Estimates for ideal, clean interfaces

* I4/mmm Tb<sub>2</sub>O<sub>2</sub>Te(102)/I4/mmm BaO<sub>2</sub>(001) interface: ML-estimated r2SCAN+rVV10 work of separation (WoS) 0.93 J/m2